{"compound": "Sc6AsTe3S2", "space_group": "No. 12", "method": "ML-r2SCAN meta-GGA", "plasma frequency [eV]": 2.7}
{"compound": "Yb3Co6Sn5", "space_group": "No. 71", "method": "ML-r2SCAN meta-GGA", "plasma frequency [eV]": 1.8}